Properties predicted by machine learning for known or invented materials (not first-principles results).

| Crystal | Space group | Case | Functional | Remark | Result |
|---|---|---|---|---|---|
| CuHfInS3 | P21/m, No. 11 | (001)-oriented surface | ML-r2SCAN+rVV10 | - | ionisation energy 5.0 eV |
| Ca2Ge3Te6 | P-62m, No. 189 | - | ML-r2SCAN | - | predicted band gap Eg 0.0 eV |
| monoclinic Ni3Sn4(001) covered by zircon-type ZrSiO4(100) | - | - | ML-r2SCAN+rVV10 | this method failed a lab check | interfacial work of separation 0.9 J/m2 |
| LiCdRh4O8 | P2/m | - | ML-r2SCAN | - | predicted band gap Eg 0.0 eV |
| Ba7Bi2Te4 | Pmmm, No. 47 | K(Ba) defect | ML-r2SCAN with HSE06 band edges | further charges may be stable | acceptor ionization energy (0/-) 0.1 eV |
| Zr4Zn2O | C2/m | - | ML-r2SCAN | - | ρ(300 K) 81 uOhm cm |
| Ta5Ti4Zr | Cm, No. 8 | - | ML-r2SCAN | - | shear elastic modulus 47 GPa |
| In | I4/mmm | dilute La solute | ML-r2SCAN | - | solution energy referenced to the solute's elemental chemical potential -1.9 eV |
| Pm-3m SrZrO3(100) on F-43m ZnSe(110) | - | - | ML-r2SCAN+rVV10 | this method failed a lab check | interfacial work of separation 0.8 J/m2 |
| Rb2MoOBr5 | I4mm | - | ML-r2SCAN+U+rVV10 | - | CBM effective mass 4 m₀ |
| Ag2MgS4Ti | P-42m, No. 111 | - | ML-r2SCAN+rVV10 | - | static dielectric constant 7 |
| Mg3Rh4Sc | Pmmm, No. 47 | (011)-oriented surface | ML-r2SCAN | - | E_surf 1.9 J/m2 |
| single-layer MoSe2 supported on ZrN(100) | - | - | ML-r2SCAN+rVV10 | - | unrelaxed work of separation W_sep 1.1 J/m2 |
| PdH contact on GaN(0001) | - | - | ML-r2SCAN | - | interfacial energy γ 0.3 J/m2 |
| BaHgSe2 | Pmc21, No. 26 | Tm(Ba) defect | ML-HSE06 | further charges may be stable; 4f levels left out | (+/0) donor level above the valence band 1.5 eV |
| Al5CaGe2 | Immm, No. 71 | (103)-oriented surface | ML-r2SCAN | - | r²SCAN adsorption energy of F -1.9 eV |
| amorphous Se0.68Si0.22Ge0.1 | - | - | an ML model of a learned potential | - | volumetric mass density 3.3 g cm⁻³ |
| amorphous Hf61Zr20Ta19 oxide | - | - | ML-r2SCAN with HSE06's shift | a learned potential made the glass; this method failed a lab check | predicted band gap energy by the Tauc method 5.0 eV |
| CuGa3Pd2 | P3m1, No. 156 | - | ML-r2SCAN | - | shear elastic modulus 39 GPa |
| single-layer WS2 supported on Cr(110) | - | - | ML-r2SCAN+rVV10 with HSE06 band edges | this method failed a lab check | electron Schottky barrier 0.8 eV |
| amorphous Mg62Co38 oxide | - | - | ML-r2SCAN+rVV10 | a learned potential made the glass | tensile modulus 116 GPa |
| FH3Zn2 | Pn-3m, No. 224 | - | ML-r2SCAN | - | predicted band gap Eg 2.0 eV |
| Ac2O4Sr | I-42d, No. 122 | - | ML-r2SCAN | - | electronic contribution to the dielectric constant from r2SCAN 4.2 |
| SrBi2O6 | P-31m | - | ML-HSE06 | - | formation energy -1.3 eV/atom |